Neural-network predictions.

With ML-r2SCAN+U, we obtain for PbMoF<sub>6</sub> (No. 15) an energy offset of the next same-spin conduction band of 0.83 eV.
With ML-r2SCAN+U, we obtain for CaBiMnO5 (#14) an energy offset of the next same-spin conduction band of 0.00 eV.
Calculations on Rb2RuCl4F2 (#2) with ML-r2SCAN+rVV10 yield an energy offset of the next same-spin conduction band of 0.01 eV.
Calculations on Eu<sub>7</sub>H<sub>12</sub>Br<sub>2</sub> (No. 174) with ML-r2SCAN yield an energy offset of the next same-spin conduction band of 0.05 eV.
With ML-r2SCAN, we obtain for Sr<sub>2</sub>CsIrO<sub>6</sub> (No. 87) an energy offset of the next same-spin conduction band of 0.15 eV.
With ML-r2SCAN, we obtain for Li4YIrO6 (C2) an energy offset of the next same-spin conduction band of 0.13 eV.
With ML-r2SCAN, we obtain for TlAmVO<sub>6</sub> (No. 5) an energy offset of the next same-spin conduction band of 0.16 eV.
With ML-r2SCAN+U, we obtain for MgCoSnF<sub>6</sub> (No. 149) an energy offset of the next same-spin conduction band of 0.36 eV.
With ML-r2SCAN+U, we obtain for K<sub>2</sub>CoSn<sub>3</sub>O<sub>8</sub> (No. 166) an energy offset of the next same-spin conduction band of 1.39 eV.
Calculations on NiV<sub>2</sub>Cl<sub>6</sub> (No. 148) with ML-r2SCAN+U+rVV10 yield an energy offset of the next same-spin conduction band of 0.02 eV.
With ML-r2SCAN+rVV10, we obtain for C<sub>12</sub>H<sub>12</sub>Br<sub>4</sub>CuO<sub>2</sub> (No. 2) an energy offset of the next same-spin conduction band of 0.73 eV.
Calculations on C8H7MnNO5 (P-1) with ML-r2SCAN+rVV10 yield an energy offset of the next same-spin conduction band of 0.06 eV.
Calculations on Ca8Mn3N9 (P21/c) with ML-r2SCAN yield an energy offset of the next same-spin conduction band of 0.01 eV.
Calculations on RbBMnO3 (P-1) with ML-r2SCAN+U yield an energy offset of the next same-spin conduction band of 1.25 eV.
Calculations on BaLaMn<sub>2</sub>GaO<sub>8</sub> (No. 5) with ML-r2SCAN+U yield an energy offset of the next same-spin conduction band of 0.22 eV.
With ML-r2SCAN, we obtain for TlCoPuO<sub>6</sub> (No. 163) an energy offset of the next same-spin conduction band of 0.02 eV.
With ML-r2SCAN+U, we obtain for K<sub>6</sub>NiSi<sub>2</sub>O<sub>8</sub> (No. 2) an energy offset of the next same-spin conduction band of 0.24 eV.
With ML-r2SCAN+U+rVV10, we obtain for K2NiF4 (I4/mmm) an energy offset of the next same-spin conduction band of 0.09 eV.
With ML-r2SCAN+rVV10, we obtain for Rb<sub>2</sub>BiUTe<sub>4</sub> (No. 10) an energy offset of the next same-spin conduction band of 0.24 eV.
Calculations on Ba<sub>3</sub>CaCuSi<sub>6</sub>O<sub>17</sub> (No. 40) with ML-r2SCAN yield an energy offset of the next same-spin conduction band of 0.01 eV.
With ML-r2SCAN+U+rVV10, we obtain for C2H14Mn2N2O10As2 (P1) an energy offset of the next same-spin conduction band of 1.20 eV.
With ML-r2SCAN, we obtain for MnAl<sub>2</sub>Se<sub>3</sub>S (No. 1) an energy offset of the next same-spin conduction band of 0.07 eV.
Calculations on CaEuH<sub>2</sub>I<sub>2</sub> (No. 15) with ML-r2SCAN+rVV10 yield an energy offset of the next same-spin conduction band of 0.31 eV.
With ML-r2SCAN+U, we obtain for Ca<sub>2</sub>CrVO<sub>6</sub> (No. 225) an energy offset of the next same-spin conduction band of 0.25 eV.
Calculations on Rb<sub>2</sub>LuFeF<sub>8</sub> (No. 129) with ML-r2SCAN+U yield an energy offset of the next same-spin conduction band of 0.01 eV.
Calculations on Ba<sub>7</sub>MgFe<sub>6</sub>F<sub>34</sub> (No. 12) with ML-r2SCAN+U yield an energy offset of the next same-spin conduction band of 0.01 eV.
Calculations on Al2NpO4 (Pbam) with ML-r2SCAN yield an energy offset of the next same-spin conduction band of 0.03 eV.
Calculations on NaNpBS<sub>4</sub> (No. 11) with ML-r2SCAN yield an energy offset of the next same-spin conduction band of 0.02 eV.
With ML-r2SCAN+U, we obtain for MnInF<sub>3</sub> (No. 198) an energy offset of the next same-spin conduction band of 0.39 eV.
With ML-r2SCAN+rVV10, we obtain for MnCrVO<sub>4</sub> (No. 7) an energy offset of the next same-spin conduction band of 0.05 eV.
With ML-r2SCAN, we obtain for BeCd2CeO6 (R3) an energy offset of the next same-spin conduction band of 0.51 eV.
Calculations on C<sub>14</sub>H<sub>16</sub>CuCr<sub>8</sub>O<sub>10</sub> (No. 2) with ML-r2SCAN+rVV10 yield an energy offset of the next same-spin conduction band of 0.06 eV.